Crystal & Space group & Method & n at 589 nm \\
\hline
lead zirconium hafnium oxide (Pb5Zr4HfO15) & Cm & ML-r2SCAN shifted to the HSE06 gap & 2.4 \\
KRb2BaNbI2Br7 & P1 & ML-r2SCAN+rVV10 shifted to the HSE06 gap & 1.9 \\
cobalt vanadium oxide (CoV4O12) & P21 & ML-r2SCAN+U shifted to the HSE06 gap & 2.5 \\
MnCa2S3 & Pmma & ML-r2SCAN+rVV10 shifted to the HSE06 gap & 2.3 \\